{"compound": "Sb4TeSe5", "space_group": "P21/c", "method": "ML-r2SCAN+rVV10", "cell volume per atom [A^3/atom]": 29}